To the reader: each result here is what a machine-learned model estimates the named functional would give, not a calculation or measurement. Some random noise has been added.

In the case of Cr(110)/WB(112) (α-MoB structure) with 13.0 Si atoms per square nanometre between film and substrate (remark: not checked against measurements), the interfacial work of separation (both surfaces relaxed, impurity retained by the one that binds it more strongly) from ML-predicted DFT-r2SCAN is 3.0 J/m^2.
For a single O interstitial at the interface of Si(110) with an overlayer of Lu (hcp) (remark: an idealized interface), we find the ML-predicted DFT-r2SCAN bulk-to-interface transfer energy (dopant energy at the best interface site minus that in the semiconductor) to be about -2.14 eV.
Checked the ML-predicted DFT-HSE06 association energy for neutral defects (positive if bound) for the Sb-vacancy pair (Sb_{Ge}–V_{Ge}) in zinc-blende SiGe (atomically ordered alloy) and got 1.7 eV.
Result for Sr on the Si site adjacent to a vacant Si site in zinc-blende Si0.5Ge0.5 (F-43m, ordered alloy structure), ML-predicted DFT-HSE06 level, binding energy Eb for neutral pair from neutral constituents (energy cost of separating the pair): about 2.74 eV.
The ML-predicted r2SCAN+rVV10 value of the relaxed work of separation (cost per unit area of detaching the film, with the impurity on the more favourable face) for the Ni(111)/IrO₂(110) (rutile structure) boundary decorated with a sheet density of 1.4e15 H atoms per cm² (remark: this method has passed no lab check, and failed one on pairs that react) is 1.3 J/m^2.
For 1L WS₂ containing the Co-on-W substitution and the Br_S substitutional defect as nearest neighbours, the ML-predicted DFT-HSE06 neutral binding energy (referenced to the two isolated neutral defects, positive if pairing is favoured) is 3.1 eV.
Property: best-site segregation energy (interface minus semiconductor interior); system: the Sc/SiGe(100) heterointerface hosting the Mn_i defect (remark: an idealized interface); ML-predicted DFT-r2SCAN value: about -1.6 eV.
Next is Pd(111) on PtCoO₂(011̄2) (delafossite structure) with 8.7 atoms/nm² of O trapped beneath the film (remark: not checked against measurements), where ML-predicted DFT-r2SCAN puts the relaxed separation work at 1.4 J/m^2.
